Estimated by a model fitted to DFT

ReO3-type UO$_{3}$ (110) covered by cubic ErAuSn (110) by ML-predicted r2SCAN+rVV10 -> work of separation 1.94 J/m²
orthorhombic CaH$_{2}$ (011) covered by orthorhombic CoB (210) by ML-predicted r2SCAN+rVV10 (remark: this method failed a lab check: work of separation) -> work of separation 1.7 J/m²
C2/c Cu6Sn5(100) on Fm-3m LaBi(100) by ML-predicted r2SCAN+rVV10 -> work of separation 1.17 J/m²
hexagonal YSF (0001) covered by cubic PtSn$_{2}$ (111) by ML-predicted r2SCAN+rVV10 (remark: this method failed a lab check: work of separation) -> work of separation 0.43 J/m²